Predictions of a model fitted to DFT for possibly hypothetical materials (not simulated directly)

[ML-r2SCAN + SOC] Al₂HgS₄ (P4̄2m): valence-band spin splitting Δv = 0.61 meV
[ML-r2SCAN + SOC] Fr5HCl4 (Immm): valence-band spin splitting Δv = 0.00 meV